Estimates, from a fitted model

# ML-estimated band gap [eV]; ML-estimated formation enthalpy [eV/atom]; ML-estimated fusion temperature [K]; ML-estimated average atomic volume [Å³/atom]; ML-estimated highest phonon frequency [THz]
MgAsO3: 5.1, -2.2, 1303, 12.25, 25.6
KBaSb: 1.2, -0.9, 1302, 40.8, 4.11
NaGaAl2O5: 5.4, -2.9, 1713, 11.97, 26.8
CsLa2CuO4: 3.1, -2.7, 1682, 19.30, 20.4
SrOF (C2/m, No. 12): 4.8, -3.2, 1578, 15.03, 22.1
Zr2CO2: 1.9, -2.7, 2586, 12.53, 21.0
LaTaS4: 1.4, -1.7, 1619, 22.5, 12.2
Na3Y9B8O27: 6.1, -3.3, 1763, 11.78, 39.7
Eu0.7Pb0.3S: 1.4, -1.9, 1792, 26.3, 6.73
Co0.1Hg0.9TeBr: 1.8, -0.38, 656, 31.7, 7.15
CrBr0.4I0.6: 1.5, -0.49, 1028, 25.8, 8.19
Sn0.71Ge0.29Se: 0.9, -0.42, 903, 25.7, 6.14
Ba0.75Hg0.25S: 2.6, -1.9, 1631, 29.4, 8.10
CsBa2Ta3O10: 3.6, -3.2, 1884, 15.37, 26.0
Tl2Sn(AuS2)2: 2.0, -0.31, 848, 25.3, 10.5
Cu0.95Ca0.05GeO3: 3.3, -1.5, 1448, 11.75, 25.7
ZnIn2Se0.45Te3.55: 1.4, -0.50, 1125, 32.3, 5.95
Li3PSe4: 2.5, -0.9, 860, 22.6, 14.5
Na3N2I: 2.9, -0.56, 807, 21.2, 35.3
Li2Nd4CdGeSe10: 2.0, -1.6, 1344, 24.0, 9.91
Zn9Hg3P7BrO28: 4.1, -2.1, 1166, 12.89, 35.1
In0.87B0.13N: 1.3, -0.16, 1596, 13.93, 26.5
EuHgSiSe4: 2.2, -1.0, 1142, 26.9, 12.1
Mo0.69W0.31S0.35Se1.65: 1.7, -0.77, 1448, 19.87, 12.4
Ba2SmIn0.2Fe0.8Te5: 0.47, -1.4, 1362, 33.7, 6.05
GaSc4S8: 2.0, -1.9, 1618, 20.7, 12.0
K2In2GeSe6: 2.3, -0.9, 956, 30.2, 8.88
SnPb0.96Hg0.04S3: 1.0, -0.53, 1047, 23.4, 9.70
Na0.8Ag0.2Cl: 5.0, -1.8, 768, 22.6, 5.72
Eu1.6Gd0.4SiO4: 2.5, -3.4, 1958, 14.32, 25.7
Ba3In6PdSO16: 2.5, -2.1, 1637, 14.61, 27.7
Ga1.19ZnAl0.81O4: 5.3, -2.6, 2012, 10.04, 22.0